monolayer BiOI on Pd(111)
functional: ML-r2SCAN+rVV10 with HSE06 band edges
remark: this method failed a lab check
electron Schottky barrier: -0.24 eV

monolayer h-BN on NiTe2
functional: ML-r2SCAN+rVV10 with HSE06 band edges
remark: this method failed a lab check
electron Schottky barrier: 3.41 eV

phosphorene monolayer contacted by NbN(100)
functional: ML-r2SCAN+rVV10 with HSE06 band edges
remark: this method failed a lab check
electron Schottky barrier: 0.16 eV

MoSSe monolayer (S side down) contacted by Sn(101)
functional: ML-r2SCAN+rVV10 with HSE06 band edges
remark: this method failed a lab check
electron Schottky barrier: 0.38 eV

monolayer MoSe2 on NiAl(110)
functional: ML-r2SCAN+rVV10 with HSE06 band edges
remark: this method failed a lab check
electron Schottky barrier: 0.68 eV

MoSSe monolayer (Se side down) contacted by Mo(110)
functional: ML-r2SCAN+rVV10 with HSE06 band edges
remark: this method failed a lab check
electron Schottky barrier: 0.88 eV

monolayer α-In2Se3 (tetrahedral In down) on TaS2
functional: ML-r2SCAN+rVV10 with HSE06 band edges
remark: this method failed a lab check
electron Schottky barrier: 1.38 eV

GaTe monolayer contacted by CoSi2(111)
functional: ML-r2SCAN+rVV10 with HSE06 band edges
remark: this method failed a lab check
electron Schottky barrier: 1.27 eV

Sb2Te3 monolayer contacted by CoSi2(110)
functional: ML-r2SCAN+rVV10 with HSE06 band edges
remark: this method failed a lab check
electron Schottky barrier: -0.12 eV

monolayer ZrSe3 on NiAl(110)
functional: ML-r2SCAN+rVV10 with HSE06 band edges
remark: this method failed a lab check
electron Schottky barrier: 0.23 eV

MoSe2 monolayer contacted by In(101)
functional: ML-r2SCAN+rVV10 with HSE06 band edges
remark: this method failed a lab check
electron Schottky barrier: 0.41 eV

monolayer MoTe2 on Pb(111)
functional: ML-r2SCAN+rVV10 with HSE06 band edges
remark: this method failed a lab check
electron Schottky barrier: 0.44 eV

TiS3 monolayer contacted by W(111)
functional: ML-r2SCAN+rVV10 with HSE06 band edges
remark: this method failed a lab check
electron Schottky barrier: 0.06 eV

BiOCl monolayer contacted by VTe2
functional: ML-r2SCAN+rVV10 with HSE06 band edges
remark: this method failed a lab check
electron Schottky barrier: 0.18 eV

MoTe2 monolayer contacted by Rh(111)
functional: ML-r2SCAN+rVV10 with HSE06 band edges
remark: this method failed a lab check
electron Schottky barrier: 0.81 eV

InSe monolayer contacted by Pd(100)
functional: ML-r2SCAN+rVV10 with HSE06 band edges
remark: this method failed a lab check
electron Schottky barrier: 0.65 eV

Bi2Te3 monolayer contacted by Rh(111)
functional: ML-r2SCAN+rVV10 with HSE06 band edges
remark: this method failed a lab check
electron Schottky barrier: -0.59 eV

monolayer SnS on NbC(100)
functional: ML-r2SCAN+rVV10 with HSE06 band edges
remark: this method failed a lab check
electron Schottky barrier: 0.60 eV

monolayer PdSe2 on Cu(100)
functional: ML-r2SCAN+rVV10 with HSE06 band edges
remark: this method failed a lab check
electron Schottky barrier: 0.89 eV

BiOBr monolayer contacted by Bi(01-12)
functional: ML-r2SCAN+rVV10 with HSE06 band edges
remark: this method failed a lab check
electron Schottky barrier: -0.34 eV

monolayer SnS on In(101)
functional: ML-r2SCAN+rVV10 with HSE06 band edges
remark: this method failed a lab check
electron Schottky barrier: 0.76 eV

TiS3 monolayer contacted by NiSi2(110)
functional: ML-r2SCAN+rVV10 with HSE06 band edges
remark: this method failed a lab check
electron Schottky barrier: 0.23 eV

GaSe monolayer contacted by NiSi2(110)
functional: ML-r2SCAN+rVV10 with HSE06 band edges
remark: this method failed a lab check
electron Schottky barrier: 1.31 eV

PdSe2 monolayer contacted by Sn(101)
functional: ML-r2SCAN+rVV10 with HSE06 band edges
remark: this method failed a lab check
electron Schottky barrier: 0.69 eV

GaS monolayer contacted by Td-WTe2
functional: ML-r2SCAN+rVV10 with HSE06 band edges
remark: this method failed a lab check
electron Schottky barrier: 1.09 eV

Bi2Se3 monolayer contacted by PdBi2
functional: ML-r2SCAN+rVV10 with HSE06 band edges
remark: this method failed a lab check
electron Schottky barrier: -0.83 eV

monolayer PdS2 on HfN(100)
functional: ML-r2SCAN+rVV10 with HSE06 band edges
remark: this method failed a lab check
electron Schottky barrier: 0.96 eV

HfSe2 monolayer contacted by Ti3C2Cl2
functional: ML-r2SCAN+rVV10 with HSE06 band edges
remark: this method failed a lab check
electron Schottky barrier: 0.23 eV

MoSSe monolayer (Se side down) contacted by Ru(11-20)
functional: ML-r2SCAN+rVV10 with HSE06 band edges
remark: this method failed a lab check
electron Schottky barrier: 1.02 eV

Bi2Te3 monolayer contacted by TiN(100)
functional: ML-r2SCAN+rVV10 with HSE06 band edges
remark: this method failed a lab check
electron Schottky barrier: -0.89 eV

monolayer GaS on Al(111)
functional: ML-r2SCAN+rVV10 with HSE06 band edges
remark: this method failed a lab check
electron Schottky barrier: 0.62 eV

MoSe2 monolayer contacted by ZrC(100)
functional: ML-r2SCAN+rVV10 with HSE06 band edges
remark: this method failed a lab check
electron Schottky barrier: 0.34 eV